Estimates, from a fitted model

compound | ML-estimated θ_D [K]
Tm3Te: 190
Fe7Si3: 560
YGe2Pd2: 290
Hf2ZrGa4NiRh3: 310
LuMgPd4: 270
La3Ni4Ga13: 320
NaFeSb (P4/nmm): 240
NdTeSi (P-62m): 260
V4GaTe4Se4: 240
La3(C3Ru4)2: 370
Fe3NiO: 340
MnNbCd15RhAu9: 190
Ta0.2Mo0.8B2 (P6/mmm): 690
InCrS3: 290
KCdP: 260
ZrV1.94Sb0.06: 250
GaCu3 (Pm-3m): 320
Cr2CdAs2 (I4/mmm): 260
Bi0.92Sb0.08I3: 110
CaP (calcium monophosphide): 410
Rb2Ge3Se4: 160
K(FeS)2 (I4/mmm): 270
LiC4O3N2H4Br: 270
NdTlCu4: 260